# Properties predicted by machine learning for real and hypothetical materials (not calculations)

- ZrS3(001) (P21/m) covered by K2PtCl6(110) (Fm-3m): ML-r2SCAN+rVV10 (remark: this method failed a lab check) ideal work of separation 0.19 J m⁻²
- InGaAs2(001) (P-4m2) [zincblende (100)] covered by Al2O3(100) (C2/m): ML-r2SCAN+rVV10 (remark: this method failed a lab check) ideal work of separation 0.47 J m⁻²
- LaSb5O12(10-11) (R-3m) covered by Ga(100) (Cmce): ML-r2SCAN+rVV10 (remark: this method failed a lab check) ideal work of separation 1.16 J m⁻²
- ScPtSb(110) (F-43m) covered by Nb(111) (Im-3m): ML-r2SCAN+rVV10 (remark: this method failed a lab check) ideal work of separation 2.83 J m⁻²